Values estimated by a neural network for known or invented materials (not simulated directly):

[ML-r2SCAN] La2ZnO4 (C2/m): elastic constant (C11) = 162 GPa
[ML-r2SCAN] PrAlAs (P4/nmm): elastic constant (C11) = 110 GPa
[ML-r2SCAN] CaCo2F8 (P4/mcc): elastic constant (C11) = 129 GPa
[ML-r2SCAN] YRhIrBi2 (I-4m2): elastic constant (C11) = 132 GPa
[ML-r2SCAN] Y2InRhO6 (P21/c): elastic constant (C11) = 281 GPa
[ML-r2SCAN+rVV10] KAgAuI5Cl2 (R-3m): elastic constant (C11) = 29 GPa
[ML-r2SCAN+U and HSE06] Na3Np3ZrS8 (R-3m): elastic constant (C11) = 112 GPa
[ML-r2SCAN] SrIr2Si2 (Fddd): elastic constant (C11) = 208 GPa
[ML-r2SCAN+rVV10] C20H16Br2V2O4Zn2 (P-1): elastic constant (C11) = 23 GPa
[ML-r2SCAN] La3PdIn3Ga2 (P-62m): elastic constant (C11) = 100 GPa
[ML-r2SCAN+rVV10] LiTaIn2SbS4 (P1): elastic constant (C11) = 64 GPa
[ML-r2SCAN] Y2Re3In (P63/mmc): elastic constant (C11) = 250 GPa
[ML-r2SCAN] Cd3Rh4B2 (P2/m): elastic constant (C11) = 263 GPa
[ML-r2SCAN+rVV10] Y3MgIn4Te8 (R-3m): elastic constant (C11) = 69 GPa
[ML-r2SCAN] Mg2Zn3S (R-3m): elastic constant (C11) = 119 GPa
[ML-r2SCAN] SrScAu4 (P4/mmm): elastic constant (C11) = 112 GPa
[ML-r2SCAN] ScZrAg2Sn2 (R3m): elastic constant (C11) = 159 GPa
[ML-r2SCAN] YAg2Au2 (I4/mmm): elastic constant (C11) = 116 GPa
[ML-r2SCAN] AlIn3Ni8Pt12 (C2/m): elastic constant (C11) = 316 GPa
[ML-r2SCAN] MgB2S4O16 (C2/c): elastic constant (C11) = 75 GPa
[ML-r2SCAN+rVV10] C20H18Ni3F4O18 (P-1): elastic constant (C11) = 52 GPa
[ML-r2SCAN] Ti3AuN (Pm-3m): elastic constant (C11) = 371 GPa
[ML-r2SCAN] La2ScRh4Al3 (P-4m2): elastic constant (C11) = 148 GPa
[ML-r2SCAN+rVV10 and r2SCAN] ordered InTe0.5Se1.5 (P3m1): elastic constant (C11) = 77 GPa
[ML-r2SCAN] BaCdOS (Cmcm): elastic constant (C11) = 112 GPa
[ML-r2SCAN] InAgC4O10 (C2/c): elastic constant (C11) = 85 GPa
[ML-r2SCAN] Ti18Fe3Sn9Pt (Cmce): elastic constant (C11) = 213 GPa
[ML-r2SCAN] ScZrPdIn (Pmmm): elastic constant (C11) = 131 GPa
[ML-r2SCAN] Sr2Ta5S9 (P4/mmm): elastic constant (C11) = 219 GPa
[ML-r2SCAN+rVV10 and r2SCAN] C4H5LiSe6 (P21): elastic constant (C11) = 24 GPa
[ML-r2SCAN] KTi2Se3 (P63/mmc): elastic constant (C11) = 99 GPa
[ML-r2SCAN] LiSrAsO4 (P61): elastic constant (C11) = 110 GPa